Estimated by a model fitted to DFT

[estimated hybrid DFT (HSE06)] 3C-SiC (No. 216), K–S defect pair (K_i–S_C): E_bind ((S_C-K_i)^• from S_C^•• + K_i^• + 2 e⁻, > 0 is attractive) = -0.42 eV
[ML-predicted hybrid DFT (HSE06)] rutile GeO2, O–S defect pair (O_i–S_O) (remark: shallow levels aren't counted): ε(0/2+) − Ev = 1.51 eV
[estimated hybrid DFT (HSE06)] wurtzite ZnO (P63mc), Al on Zn's site next to interstitial Cu: E_bind (Fermi energy at the conduction band edge, > 0 is attractive) = -0.55 eV
[surrogate hybrid DFT (HSE06)] monoclinic HfO2 (No. 14), C–Lu defect pair (C_i–Lu_Hf): E_bind ((Lu_Hf-C_i)′′′ from Lu_Hf′ + C_i′′, > 0 is attractive) = -0.2 eV